A fitted model's guesses for possibly hypothetical materials (not simulated directly):

Calculations on a dilute Sn solute in omega-Hf with ML-r²SCAN yield an enthalpy of dissolution of the solute from its elemental form of -0.74 eV.